Formula; Symmetry; Method; Estimated VBM–CBM gap [eV]
Pt2PdLa2; Immm, No. 71; ML-r²SCAN; 0.00
Pb2V2O7; P1; ML-r²SCAN; 2.76
Be6B2S; Immm, No. 71; ML-r²SCAN; 0.00
Ti3GaO6; Pna2_1, No. 33; ML-r2SCAN+U; 0.76
Be2B6O11; P1, No. 1; ML-TASK; 7.71
CrMgF8; P2_1, No. 4; ML-r2SCAN+rVV10; 1.13
AlGaBePdS4; I-4, No. 82; ML-r2SCAN+rVV10; 1.34
Pd5IrCu2Ga7Mn; P321, No. 150; ML-r²SCAN; 0.00